BaSrIn2Cu2S6 (space group P212121)
functional: ML-HSE06
estimated E_g: 2.11 eV

PdFeSe (space group No. 198)
functional: ML-HSE06
estimated E_g: 0.04 eV

In2Te4PAu (space group Fd-3m)
functional: ML-HSE06
estimated E_g: 0.00 eV

Na2BiSbO8 (space group No. 65)
functional: ML-HSE06
estimated E_g: 2.33 eV